Estimated by a model fitted to DFT

HfZrO4 (space group Pc), Al on Zr's site next to Ge on Hf's site, an ordered alloy
functional: ML-HSE
binding energy (positive if they attract) (Fermi level at mid-gap): 0.32 eV

polar orthorhombic HfO2 (space group Pca2_1, no. 29), sodium interstitial defect adjacent to a fluorine-for-oxygen substitution
functional: ML-predicted HSE
binding energy (positive if they attract) (F_O(+1) + Na_i(+1) → F_O–Na_i(+2)): -0.14 eV